Estimated by a model fitted to DFT

ML-estimated r2SCAN+rVV10 gives NbP(103) covered by TaTe4(110) a work of separation W_sep of 0.68 J m⁻². ML-estimated r2SCAN+rVV10 gives Fm-3m MgS(100) on Pnma Sr3GeO(010) a work of separation W_sep of 0.91 J m⁻². ML-estimated r2SCAN+rVV10 predicts that LaBi(100) covered by Nb2Se3(10-1) has a work of separation W_sep of 0.71 J m⁻². ML-estimated r2SCAN+rVV10 gives Hf(0001) on Li2O(110) (antifluorite structure) (remark: this method failed a lab check: a work of adhesion's change between two substrates) a work of separation W_sep of 1.63 J m⁻².